Approximate values from a learned model for possibly hypothetical materials:

Sn2NaKCl6 (R3)
functional: ML-HSE06 hybrid DFT
estimated electronic band gap E_g with SOC included: 3.91 eV